Every entry in this file is a machine-learned estimate of what the listed functional would return, not a calculated or measured result. Some random noise has been added.

The ML-estimated r2SCAN data give the interfacial segregation energy for the BaSi/Ge(111) heterointerface hosting one Cl atom in an interstitial position (remark: an idealized interface) as about -4.8 eV.
Within ML-estimated HSE06, the total complex binding energy (summed formation energies of the neutral constituents minus that of the neutral cluster) for a vacancy with three Sb and one Mg on neighbouring lattice sites in Ge (Fd-3m) comes to about 6.5 eV.
In the case of the 1NN complex of the Y_Ge substitutional defect with Fe substituting for Ge in quartz-type GeO2, the pairing energy (isolated neutral defects minus neutral pair, positive if bound) from ML-estimated HSE06 is 1.7 eV.
Checked the ML-estimated r2SCAN segregation energy (energy change on moving the dopant from inside the semiconductor to its most stable interface site) for a substitutional B atom at the boundary between Si(111) and a film of K (remark: an idealized interface) and got -0.3 eV.
The ML-estimated HSE06 data give the pairwise binding energy for the Sc interstitial with Sr substituting for Ga as its nearest neighbour in GaP (remark: all defects neutral) as 3.1 eV.
The ML-estimated r2SCAN prediction for the energy of segregation (dopant at the optimal interface site minus dopant in the semiconductor) of interstitial Ru in the interfacial region of Ni3Si/SiGe(001) (remark: an idealized interface) is -2.1 eV.
ML-estimated r2SCAN puts the dopant segregation energy for an interface between Ni3Ge and Ge(001) containing one vanadium atom in an interstitial position (remark: an idealized interface) at -3.33 eV.
Applied to an overlayer of NiAl(110) on WSi-ended W5Si3(110) (W5Si3 structure) with F at a coverage of 0.58 ML at the buried interface (remark: this method has passed no lab check, and failed one on pairs that react), ML-estimated r2SCAN+rVV10 gives the interfacial work of separation as 0.7 J/m².
In the ML-estimated HSE06 description of a complex of Ag at a site normally held by Si and the O vacancy at nearest-neighbour separation in SiO2 (P3221) (remark: all defects neutral), the defect-pair binding energy is about 4.6 eV.
If ML-estimated HSE06 is used for the complex formed when interstitial Cu joins a dopant-vacancy complex of composition Sb3V in Si (remark: all defects neutral), the resulting binding energy of the added interstitial is 3.0 eV.
Note that the ML-estimated HSE06 interstitial detachment energy (cost of moving the added interstitial far from the cluster, all species neutral) for the complex formed when the Mn_i defect joins a single Al2V defect in silicon is 2.8 eV.
In the ML-estimated r2SCAN+rVV10 description of the W(110)/TiC(001) (rock salt structure) interface after the addition of S at an areal density of 8.3 nm^-2 (remark: this method has passed no lab check, and failed one on pairs that react), the work of separation (relaxed, with the impurity staying on whichever surface gives the lower energy) is 0.7 J/m2.
For a substitutional As atom paired with an extra Pd atom between lattice sites at nearest-neighbour distance in Si (Fd-3m), the pair binding strength (energy by which the neutral pair lies below its separate neutral constituents) expected from ML-estimated HSE06 is about 0.4 eV.
ML-estimated r2SCAN predicts the dopant segregation energy (best interface site relative to the semiconductor interior, negative if the interface is preferred) for amorphous Zr0.9Al0.1O1.95 on Si(001) with substitutional Zn at the interface (remark: an idealized interface; a learned potential made the glass) to be about -0.4 eV.
Result for an overlayer of Ag(111) on SnO2(100) (rutile structure) with 4.0 F atoms per square nanometre at the buried interface (remark: this method failed a lab check: a work of adhesion's change between two substrates), ML-estimated r2SCAN+rVV10 level, relaxed work of separation (impurity left on the energetically preferred surface): about 1.8 J/m².
At the ML-estimated r2SCAN+rVV10 level, the relaxed work of adhesion for Co2Si-type Ni2Si(210) covered first with a sheet density of 6.4e14 N atoms per cm² and then with Cu(111) (remark: this method has passed no lab check, and failed one on pairs that react) is 2.45 J/m².
The table lists the ML-estimated r2SCAN interfacial segregation energy for a single W interstitial placed at the ZrIr3-on-Si(111) interface (remark: an idealized interface) as -2.75 eV.
